* AuEr3SiS7 (No. 173): ML-DFT (r2SCAN) effective mass of electrons 0.80 m_e
* Fr10K3Li2Rh5F30 (R32): ML-DFT (r2SCAN) effective mass of electrons 13.5 m_e
* Ti2PbCaO6 (No. 31): ML-DFT (r2SCAN) effective mass of electrons 1.20 m_e
* Ba2BInO6 (I4/m): ML-DFT (r2SCAN) effective mass of electrons 0.95 m_e
* Mn3ZnO10 (No. 1): ML-r2SCAN+U effective mass of electrons 17.5 m_e
* ordered CsSn0.5Ge0.5F5 (No. 2): ML-DFT (r2SCAN) effective mass of electrons 0.77 m_e
* ordered K0.5Rb0.375Li0.125Br (No. 166): ML-r2SCAN+rVV10 effective mass of electrons 0.40 m_e
* Nb3SBr7 (No. 156): ML-r2SCAN+rVV10 effective mass of electrons 2.76 m_e
* C10H10MnGd8O6 (P-1): ML-r2SCAN+rVV10 effective mass of electrons 9.1 m_e
* AuCl (I41/amd): ML-r2SCAN+rVV10 effective mass of electrons 0.47 m_e
* Cs4Ag2SbP (Amm2): ML-r2SCAN+rVV10 effective mass of electrons 0.44 m_e
* Ag5ThNa2Sb3S10 (No. 5): ML-DFT (r2SCAN) effective mass of electrons 0.64 m_e
* Li3AlF6 (P21): ML-DFT (r2SCAN) effective mass of electrons 0.68 m_e
* SnInCuS4 (No. 91): ML-r2SCAN+rVV10 effective mass of electrons 0.247 m_e
* Nb2Li16ON8 (No. 148): ML-DFT (r2SCAN) effective mass of electrons 1.30 m_e
* MoSnHfBa3O9 (No. 12): ML-r2SCAN+U effective mass of electrons 2.46 m_e